# Approximate values from a learned model for real and hypothetical materials (not calculations)

When the interface of InxAl1−xN (x = 0.3125) with AlxGa1−xN (x = 0.0625) (substrate: AlN(0001)) is calculated with ML-HSE06+SOC (remark: this method failed a lab check), the conduction band step from In0.3125Al0.6875N to Al0.0625Ga0.9375N is 0.40 eV.
When In0.0625Al0.875Ga0.0625Sb/In0.3125Al0.5Ga0.1875Sb on GaSb(001) is calculated with ML-HSE06+SOC (remark: this method failed a lab check), the conduction band step from In0.0625Al0.875Ga0.0625Sb to In0.3125Al0.5Ga0.1875Sb is -0.05 eV.
We ran ML-HSE06+SOC on the interface of AlxGa1−xSb (x = 0.375) with In0.5Al0.375Ga0.125As (substrate: GaSb(001)) (remark: this method failed a lab check) and found that its conduction band step from Al0.375Ga0.625Sb to In0.5Al0.375Ga0.125As is -0.79 eV.
When the interface of MgxZn1−xO (x = 0.3125) with Mg0.125Cd0.0625Zn0.8125O (substrate: GaN(0001)) is calculated with ML-HSE06+SOC (remark: this method failed a lab check), the conduction band step from Mg0.3125Zn0.6875O to Mg0.125Cd0.0625Zn0.8125O is -0.44 eV.
When the interface of AlxGa1−xAs (x = 0.5625) with Al0.1875Ga0.8125As0.5P0.5 (substrate: In0.5625Al0.4375P(001)) is calculated with ML-HSE06+SOC (remark: this method failed a lab check), the conduction band step from Al0.5625Ga0.4375As to Al0.1875Ga0.8125As0.5P0.5 is -0.13 eV.
We ran ML-HSE06+SOC on the interface of Cd0.75Mg0.25S0.3125Se0.625Te0.0625 with InAs1−xPx (x = 0.4375) (substrate: In0.3125Al0.6875As(001)) (remark: this method failed a lab check) and found that its conduction band step from Cd0.75Mg0.25S0.3125Se0.625Te0.0625 to InAs0.5625P0.4375 is -0.14 eV.
We ran ML-HSE06+SOC on In0.6875Ga0.3125As0.5625P0.4375/Al0.5625Ga0.4375Sb on InP(001) (remark: this method failed a lab check) and found that its conduction band step from In0.6875Ga0.3125As0.5625P0.4375 to Al0.5625Ga0.4375Sb is 0.77 eV.
When In0.8125Al0.1875As/AlAs0.5625Sb0.4375 on GaSb(001) is calculated with ML-HSE06+SOC (remark: this method failed a lab check), the conduction band step from In0.8125Al0.1875As to AlAs0.5625Sb0.4375 is 0.78 eV.
We ran ML-HSE06+SOC on In0.5625Ga0.4375As0.3125P0.6875/Al0.0625Ga0.9375As on In0.625Al0.375As(001) (remark: this method failed a lab check) and found that its conduction band step from In0.5625Ga0.4375As0.3125P0.6875 to Al0.0625Ga0.9375As is -0.06 eV.
When the interface of InAs1−xPx (x = 0.0625) with In0.6875Al0.3125As0.875Sb0.125 (substrate: GaSb(001)) is calculated with ML-HSE06+SOC (remark: this method failed a lab check), the conduction band step from InAs0.9375P0.0625 to In0.6875Al0.3125As0.875Sb0.125 is 0.36 eV.
When GaN/Al0.5625In0.4375N on Al0.5625Ga0.4375N(0001) is calculated with ML-HSE06+SOC (remark: this method failed a lab check), the conduction band step from GaN to Al0.5625In0.4375N is -0.52 eV.
When the interface of In0.625Al0.375As0.9375P0.0625 with Al0.9375Ga0.0625As0.125Sb0.875 (substrate: InP(001)) is calculated with ML-HSE06+SOC (remark: this method failed a lab check), the conduction band step from In0.625Al0.375As0.9375P0.0625 to Al0.9375Ga0.0625As0.125Sb0.875 is 0.54 eV.